These calculated values have been blurred a little, so none is exact

| Crystal | Space group | System | Method | Remark | Result |
|---|---|---|---|---|---|
| SnO2 | P42/mnm | S migration by the vacancy mechanism, rutile, on O's site, paired with a vacancy of O, charge +2 | approximate HSE06 | - | migration barrier Em in the [0 0 1] direction 2.15 eV |
| La2 O3 | P-3m1 | germanium interstitial migration, hexagonal, charge state 0 | approximate HSE06 | The lowest form's or the saddle's largest moves, in the smaller cell and then in HSE06, add up to over 0.8 Å, so HSE06's value is less sure | (0 0 1) in-plane migration barrier 1.28 eV |
| C1 Si1 | P63mc | migration of the N_C–V_C pair, 4H, charge state +2, unpaired electrons: 1 | approximate r²SCAN | - | (0 0 1) in-plane migration barrier 4.25 eV |
| Ge1 O2 | P42/mnm | tin interstitial migration, rutile, charge state +4 | approximate r²SCAN | - | migration barrier Em in the [0 1 0] direction 2.46 eV |
| O2 Ti1 | P42/mnm | bromine interstitial migration, rutile, charge state +1 | approximate HSE06 | - | three-dimensional migration energy 0.94 eV |
| Cu2 O1 | Pn-3m | potassium interstitial migration, cuprite, charge state +1 | approximate HSE06 | - | three-dimensional migration energy 0.2 eV |
| AlAs | F-43m | Co migration by the interstitial mechanism, zinc-blende, charge +1, unpaired electrons: 2 | approximate HSE06 | - | three-dimensional migration energy 0.66 eV |
| F1 O1 Y1 | R-3m | manganese interstitial migration, rhombohedral, charge state +2, unpaired electrons: 5 | approximate HSE06 | In r2SCAN the search met a form with two or more host atoms on other elements' sites, 2.6 eV under the path's top | (0 0 1) in-plane migration barrier 3.03 eV |